Approximate values from a learned model (not simulated directly):

Calculations on CdAl4P4Se in Cm with ML-HSE06 yield an estimated band gap of 2.46 eV.
With ML-r2SCAN+rVV10 with HSE06 band edges, we obtain for the cubic InP(110)/orthorhombic MoO3(100) interface a valence offset (film less substrate) of 2.53 eV.
Calculations on Ta8Nb9Ni4Rh3 in P4/mmm with ML-r²SCAN yield an estimated band gap of 0.00 eV.
Calculations on the β-Al1.5In0.5O3/β-Al0.25In0.25Ga1.5O3 heterojunction, strained to β-Ga2O3 (001) with an ML model of a dielectric-dependent hybrid + SOC (remark: this method failed a lab check) yield a hole barrier from the first layer into the second of -0.29 eV.
Calculations on the Y3SiTe2(11-2) surface in C2/c with ML-r2SCAN+rVV10 yield a surface energy of 0.74 J/m².
With ML-r²SCAN, we obtain for paired Hf-on-Sc and Sc-on-Hf antisites in ScHf5N6 in C2/m (charge: 0) an energy to exchange two nearby atoms of -0.06 eV.
With ML-r2SCAN+rVV10, we obtain for TiAl(101) in contact with Ni2Si(101) (remark: this method failed a lab check) a work of separation of 3.95 J/m².
Calculations on BeZnTe2 in R3m with ML-r2SCAN+rVV10 yield a hole mass of 0.46 m_e.
With ML-r2SCAN+rVV10, we obtain for melt-quenched amorphous Ni–Zr (80 at.% Ni and 20 at.% Zr, ρ = 2.315 g/cm³) (remark: a learned potential made the glass) a formation energy of -0.13 eV/atom.
With ML-r²SCAN, we obtain for a Cd3Mo/Al2O3 gate stack (remark: a learned potential made the glass; this method failed a lab check) an effective work function of 3.89 eV.
Calculations on the orthorhombic Sr2Sn(101)/orthorhombic CaH2(100) interface with ML-r2SCAN+rVV10 with HSE06 band edges yield a valence offset (film less substrate) of 2.54 eV.
With ML-r²SCAN, we obtain for TaPd3 on GaSb(001) an interface energy of 0.27 J/m².
Calculations on CaZn4In in F-43m with ML-r²SCAN yield a plasma frequency of 6.82 eV.
Calculations on MgFeGaO4 in Imma with ML-r2SCAN, with HSE06's ε∞ yield a static dielectric constant of 12.2.
Calculations on Sb(0001) in contact with CuAlO2(01−12) with ML-r2SCAN+rVV10 with HSE06 band edges yield an electron barrier of 1.86 eV.
With ML-r²SCAN, we obtain for the Y3Ga2C(010) surface in Cmmm a work function of 3.55 eV.
With ML-G0W0 with spin-orbit coupling, we obtain for Hg8Mg8OSe7S8 in P1 an estimated band gap of 1.73 eV.
Calculations on a crystalline Ni3Ti/Al2O3 gate stack, with 7 O/nm² at the interface with ML-r²SCAN (remark: a learned potential made the glass) yield a unrelaxed work of separation of 3.08 J/m².
With ML-r2SCAN+rVV10, we obtain for Al2Ga2TeAsSe2 in P21 a static dielectric constant of 9.8.
Calculations on TiAl(101) in contact with ThO2(110) with ML-r2SCAN+rVV10 with HSE06 band edges yield an electron barrier of 2.01 eV.
Calculations on amorphous Si57Y25La18 oxide with an ML model of a learned potential yield a density of 3.84 g/cm³.
Calculations on Te vacancy in Na3Mg2PaTe6 in C2/m with ML-r2SCAN+rVV10 with HSE06 band edges (remark: further charges may be stable) yield a transition level above valence band (0/-1) of 1.77 eV.
Calculations on a Cu2As/AlP(001) Schottky junction with ML-r²SCAN yield an interface energy of 0.60 J/m².
Calculations on monolayer MoSi2N4 contacted by Co(0001) with ML-r2SCAN+rVV10 yield a unrelaxed work of separation of 0.46 J/m².